* Na2O8PdS2 [#2]: ML-DFT-r2SCAN electronic contribution to the dielectric constant 2.63